Estimated by a model fitted to DFT

diamond cubic Si (space group Fd-3m), Sb on Si's site next to interstitial Li / ML-predicted HSE06 hybrid DFT / binding energy (energy cost of separating the pair) for neutral defects: -0.1 eV
corundum (Al2O3), Be at an interstitial site next to Ge at the Al position / ML-estimated HSE06 hybrid DFT (remark: shallow levels aren't counted) / (-1/+1) thermodynamic transition level above the valence band edge: 6.31 eV
2H-WSe2, Sr at the W position next to Re at the W position / surrogate HSE06 hybrid DFT / binding energy (energy cost of separating the pair) for neutral defects: 1.32 eV
2H-WS2 (space group P63/mmc), C at the W position next to C at the S position / ML-estimated HSE06 hybrid DFT (remark: shallow levels aren't counted) / (-2/-1) thermodynamic transition level above the valence band edge: 1.08 eV
polar orthorhombic HfO2 (space group Pca21), N at the O position next to Cu at the Hf position / surrogate HSE06 hybrid DFT / binding energy (energy cost of separating the pair) for Cu_Hf (q = 0) + N_O (q = +3) → (Cu_Hf-N_O) (q = +3): 3.58 eV
wurtzite GaN (space group P63mc), Li at an interstitial site next to F at an interstitial site / estimated HSE06 hybrid DFT / binding energy (energy cost of separating the pair) for Fermi energy at the conduction band edge: 0.91 eV
cuprite (Cu2O), Mn at the Cu position next to I at the O position / ML-estimated HSE06 hybrid DFT / binding energy (energy cost of separating the pair) for I_O (q = -1) + Mn_Cu (q = 0) → (I_O-Mn_Cu) (q = -1): 0.55 eV
β-Si3N4 (space group P63/m), Ag on Si's site next to P on Si's site / ML-predicted HSE06 hybrid DFT / binding energy (energy cost of separating the pair) for neutral defects: 4.87 eV
wurtzite AlN (space group P63mc), As on N's site next to interstitial H / ML-predicted HSE06 hybrid DFT (remark: shallow levels aren't counted) / (+2/+3) thermodynamic transition level above the valence band edge: 0.26 eV
zinc-blende BAs, vanadium at an interstitial site next to O at an interstitial site / surrogate HSE06 hybrid DFT / binding energy (energy cost of separating the pair) for O_i (q = 0) + vanadium_i (q = +1) → (O_i-vanadium_i) (q = +1): 0.71 eV
4H-SiC, Cl at the C position next to Ag at the C position / ML-HSE06 hybrid DFT / binding energy (energy cost of separating the pair) for Ag_C (q = 0) + Cl_C (q = +3) → (Ag_C-Cl_C) (q = +3): 0.71 eV
alpha-quartz SiO2 (space group P3221), Hf on Si's site next to interstitial N / ML-HSE06 hybrid DFT / binding energy (energy cost of separating the pair) for Hf_Si (q = 0) + N_i (q = -1) → (Hf_Si-N_i) (q = -1): 0.61 eV
diamond-cubic Ge, substitutional Zn next to substitutional Al / ML-estimated HSE06 hybrid DFT (remark: shallow levels aren't counted) / (-2/-1) thermodynamic transition level above the valence band edge: 0.28 eV
cubic In2O3, missing O atom next to Te at the O position / surrogate HSE06 hybrid DFT / binding energy (energy cost of separating the pair) for Te_O (q = +6) + v_O (q = +2) → (Te_O-v_O) (q = +8): -2.34 eV
monoclinic ZnGaInO4 (space group P2/m), missing O atom next to Y at the Zn position, chemically ordered alloy / estimated HSE06 hybrid DFT (remark: shallow levels aren't counted) / (+1/+3) thermodynamic transition level above the valence band edge: 2.18 eV
cubic Sc2O3 (space group Ia-3), Br diffusing interstitially, bixbyite, q=-1 / ML-estimated HSE06 hybrid DFT / migration barrier: 1.69 eV
hexagonal ZnO (space group P63mc), diffusion of the I_O-v_O complex, wurtzite, q=+1 / ML-predicted r2SCAN meta-GGA / migration barrier: 2.75 eV
CdTe (space group F-43m), Ta migration by the interstitial mechanism, zinc-blende, charge +5 / estimated HSE06 hybrid DFT / migration barrier: 1.75 eV
α-SnO, F at an interstitial site next to Zn at the Sn position / ML-predicted HSE06 hybrid DFT (remark: shallow levels aren't counted) / (0/+1) thermodynamic transition level below the conduction band edge: 0.51 eV
C (space group Fd-3m), As on C's site next to interstitial Co / estimated HSE06 hybrid DFT (remark: shallow levels aren't counted) / (-1/0) thermodynamic transition level above the valence band edge: 5.23 eV
GaAs (space group F-43m), Te migration by the interstitial mechanism, zinc-blende, charge 0 / ML-predicted HSE06 hybrid DFT / migration barrier: 0.96 eV
monoclinic ZrO2, Ga at the Zr position next to B at the Zr position / estimated HSE06 hybrid DFT / binding energy (energy cost of separating the pair) for B_Zr (q = +1) + Ga_Zr (q = 0) → (B_Zr-Ga_Zr) (q = +1): 1.36 eV
h-BN (space group P63/mmc), O at an interstitial site next to Ba at the B position / ML-estimated HSE06 hybrid DFT / binding energy (energy cost of separating the pair) for Fermi energy at the conduction band edge: 0.11 eV
Y3Al5O12 (space group Ia-3d), Sb migration by the interstitial mechanism, garnet, charge +1 / ML-estimated HSE06 hybrid DFT / migration barrier: 0.79 eV